| Formula | Space group | Theory | Remark | Result |
|---|---|---|---|---|
| LaNiC₂ (lanthanum nickel dicarbide) | Amm2 | ML-DFT-r2SCAN | - | incompressibility 144 GPa |
| amorphous Al₁₇.₇Hf₁₃Si₈.₆O₄₂.₅N₁₈.₂ | - | ML-r²SCAN+rVV10 | a learned potential made the glass | Young's modulus (Y) 156 GPa |